Neural-network predictions (not calculations):

C6H4B2O4 (No. 63)
functional: ML-DFT-r2SCAN
ΔE_f: -0.76 eV per atom

RuIn32Ge7P24 (No. 1)
functional: ML-HSEsol
ΔE_f: -0.18 eV per atom

HgMnSbBr (No. 10)
functional: ML-r2SCAN+rVV10
ΔE_f: -0.40 eV per atom

CuNi2O3 (No. 67)
functional: ML-r2SCAN+U
ΔE_f: -1.04 eV per atom

Ba8Bi4ScAl3S24 (No. 139)
functional: ML-DFT-r2SCAN
ΔE_f: -1.50 eV per atom

Ca3Nb8Ru6C12 (No. 139)
functional: ML-DFT-r2SCAN
ΔE_f: -0.35 eV per atom

Au7Pb4Sb (Pnnm)
functional: ML-DFT-r2SCAN
ΔE_f: -0.05 eV per atom

Sr3TeO6 (No. 8)
functional: ML-r2SCAN+rVV10
ΔE_f: -2.58 eV per atom

Ba2HfSe4 (No. 55)
functional: ML-r2SCAN+rVV10
ΔE_f: -2.00 eV per atom

Y7Lu8ScC12 (P21)
functional: ML-r2SCAN+rVV10
ΔE_f: -0.50 eV per atom

SrMgCo2F8 (No. 10)
functional: ML-r2SCAN+U
ΔE_f: -3.14 eV per atom

K3MnRh3S8 (No. 166)
functional: ML-DFT-r2SCAN
ΔE_f: -0.94 eV per atom

Ho4NiZn3 (P4/mmm)
functional: ML-DFT-r2SCAN
ΔE_f: -0.39 eV per atom

Hf3Nb4Zn3Si2 (No. 123)
functional: ML-DFT-r2SCAN
ΔE_f: -0.36 eV per atom

KLiInI3 (No. 11)
functional: ML-r2SCAN+rVV10
ΔE_f: -1.15 eV per atom

BaYPuTe3 (P3m1)
functional: ML-DFT-r2SCAN
ΔE_f: -1.71 eV per atom